Estimates, from a fitted model

# ML-estimated volume per atom [Å³/atom]; ML-estimated heat conductivity [W m⁻¹ K⁻¹]; ML-estimated formation enthalpy per atom [eV/atom]; ML-estimated hardness [GPa]; ML-estimated incompressibility [gigapascals]
CoTlSe$_2$ | 22.0 1.15 -0.36 1.51 44.0
Mo$_3$LaClO$_8$ | 14.44 2.72 -2.40 6.3 84
Hg$_4$Cd$_6$ZnTe$_{11}$ | 33.0 0.82 -0.38 0.68 41.1
CoAl$_4$Tm$_2$Ge$_2$ | 18.06 19.5 -0.67 4.35 97
Ni$_4$Al$_2$Ce | 14.49 19.6 -0.56 7.5 127
K$_4$S$_9$ | 27.1 1.28 -0.75 0.84 15.1
PtK$_2$O$_3$ | 15.51 3.56 -1.26 4.18 68
I0.9Cl3O0.1 | 30.0 0.80 -0.30 0.89 9.3
monoclinic ZnAgSbSe$_4$ (Pc) | 25.6 0.66 -0.35 1.81 31.8
Pr3Sn5 | 27.6 7.3 -0.79 2.48 59
SiNi$_4$Rh | 11.35 22.4 -0.39 5.3 214
InPt$_5$ | 15.70 27.3 -0.22 2.30 235
Pb$_3$Rb$_3$K$_{10}$IO$_{16}$ | 18.47 1.13 -1.47 1.65 42.4
MoAlO4 | 10.16 7.1 -2.60 13.4 205
CsCSN$_{0.8}$O$_{0.2}$ | 26.4 0.76 -0.61 1.03 12.7
MnK$_2$S$_3$O$_{11}$ | 13.81 1.87 -1.93 1.80 36.6
In$_2$Ba$_2$CaN$_4$ | 18.30 2.44 -0.63 6.0 82
CrLiCs$_2$C$_6$S$_6$ | 22.8 1.25 -0.36 2.36 19.2
TiAg$_2$GeO$_5$ | 12.72 1.19 -1.77 5.0 100
Co7Er2Si5 | 13.22 21.8 -0.65 12.2 182
SbP$_2$N$_3$S$_{0.4}$Te$_{0.6}$Cl$_{10}$ | 26.9 0.89 -0.52 0.86 10.3
MnEr$_3$H$_6$O$_3$ | 10.19 2.61 -1.72 5.2 92
PbVHo$_2$NaO$_7$ | 14.26 1.33 -2.84 5.6 91
Nd2Mg2B10Bi2O23 | 10.73 2.33 -2.70 9.0 117
BrCCaO$_3$Rb | 18.68 1.49 -2.32 1.72 40.6
Pb$_4$Ni | 25.3 16.3 -0.01 1.07 47.8
Er$_7$C$_2$Cl$_{12}$N | 23.3 1.29 -2.22 2.90 43.1
K3Ag11Se16 | 24.8 2.30 -0.31 0.78 33.5
hexagonal Al$_3$SmK$_3$B$_{12}$S$_{12}$I (P6$_3$22) | 20.7 2.86 -0.86 3.86 29.5
Hf$_2$CaGe$_2$ | 21.3 11.7 -0.69 5.2 92
Fe$_2$Ni$_2$O$_5$Se$_2$Sr$_3$ | 15.24 2.46 -1.92 4.41 82
Sc$_2$BaSe$_4$ | 25.7 1.54 -2.07 2.94 58